{"formula": "BPS4", "sg": "I222", "case": "Be at the B position, defect formation energy minimized over growth conditions", "xc": "ML-r²SCAN+rVV10 with HSE06 band edges", "remark": "further charges may be stable", "formation energy (charge 0, Fermi level at VBM) [eV]": 1.06}
{"formula": "ZrInF5", "sg": "C2/c", "xc": "ML-DFT-r2SCAN", "average volume per atom [A^3/atom]": 18.6}
{"formula": "Ge2Cu2Mn", "sg": "C2/c", "case": "neutral Ge vacancy, μ_Ge at the Ge-rich limit", "xc": "ML-DFT-r2SCAN", "unrelaxed defect formation energy [eV]": 1.21}
{"formula": "Cu2Pt5W", "sg": "I4/mmm", "xc": "ML-DFT-r2SCAN", "longitudinal elastic wave velocity (vl) [km s⁻¹]": 4.46}